MgSc3Ta3SnO15 (space group Cm)
functional: ML-hybrid DFT (HSE06)
predicted VBM–CBM gap: 4.96 eV

ordered Cd0.5Zn0.5Te (space group P3m1), Gd at the Cd position
functional: ML-hybrid DFT (HSE06)
remark: further charges may be stable; 4f levels left out
(1+/0) donor level above the valence band: 1.70 eV

bilayer ScBr3
functional: ML-r²SCAN+rVV10
remark: this method failed a lab check
energy per unit area required to separate the layers: 0.179 J m-2

ordered Nb2Ga3Si0.5Ge1.5Pt3 (space group P-3m1), Ga and Ge on each other's sites, charge: 0
functional: ML-DFT (r2SCAN)
site-exchange energy for two neighboring atoms: -0.06 eV

ordered LaErMgIn0.5Al0.5 (space group P-4m2)
functional: ML-r²SCAN, quasi-harmonic to first order
direction-averaged linear expansion coefficient αL(300 K) computed with the r2SCAN functional: 12.7 ppm/K

Ba2AuIn7(1 1 2) slab (space group P4mm)
functional: ML-DFT (PBEsol)
E_vac − EF: 3.65 eV

largely disordered Zn gate on a-HfO2, with 7 O/nm² at the interface
functional: ML-DFT (r2SCAN)
remark: a learned potential made the glass
work of separation W_sep without relaxation: 3.35 J m-2

Ni alloyed with Be (T = 550 K)
functional: ML-DFT (r2SCAN)
ΔG_seg at grain boundaries: -0.39 eV

Si0.46875Ge0.53125/Si0.625Ge0.375 on Si(001)
functional: ML-HSE06 with spin–orbit coupling
remark: this method failed a lab check
conduction band discontinuity ΔEc (positive if higher in the second layer): -0.06 eV

AlSnICl4 (space group C2/m)
functional: ML-hybrid DFT (HSE06)
predicted VBM–CBM gap: 3.81 eV

NiAs2–InP(001) interface
functional: ML-DFT (r2SCAN)
interface energy E_int: 0.91 J m-2

melt-quenched amorphous SnO2-Ga2O3-ZnO (molar ratio 49.7:24.2:26.1)
functional: ML-r²SCAN+rVV10
remark: a learned potential made the glass
ρ: 5.99 g cm⁻³

CsRb2BP2 (space group C2/c)
functional: ML-DFT (r2SCAN)
r2SCAN electronic dielectric constant: 4.02

amorphous Ta81Bi19 oxide
functional: ML-r²SCAN+rVV10
remark: a learned potential made the glass
ρ: 7.86 g cm⁻³

Pd2Pt2Cu5Au11 (space group P1)
functional: ML-DFT (r2SCAN)
predicted VBM–CBM gap: 0.00 eV

Re–GaN(0001) interface
functional: ML-r²SCAN with HSE06 band edges
remark: this method failed a lab check
n-type Schottky barrier height: 1.27 eV